Estimated by a model fitted to DFT

NbB2(10-11) on TiN(100) | ML-predicted r2SCAN+rVV10 | work of separation: 1.92 J/m²
Mo2GaC(0001) on Ca2ZnN2(110) | ML-predicted r2SCAN+rVV10 (remark: this method failed a lab check: work of separation) | work of separation: 3.53 J/m²
Nb2B3(010) on CaTi2O4(021) | ML-predicted r2SCAN+rVV10 | work of separation: 3.47 J/m²
Mo3Si(100) on Fe2O3(10-11) | ML-predicted r2SCAN+rVV10 (remark: this method failed a lab check: work of separation) | work of separation: 3.15 J/m²
Ti3B4(001) on hexagonal Si3N4(11-20) | ML-predicted r2SCAN+rVV10 (remark: this method failed a lab check: work of separation) | work of separation: 3.06 J/m²
Fm-3m GeTe(110) on Fd-3m Ca2Nb2O7(110) | ML-predicted r2SCAN+rVV10 | work of separation: 0.44 J/m²
ScGe(010) on Pt2Ge(10-10) | ML-predicted r2SCAN+rVV10 | work of separation: 2.91 J/m²
Mo3Ga(100) on TaAs(001) | ML-predicted r2SCAN+rVV10 | work of separation: 5.58 J/m²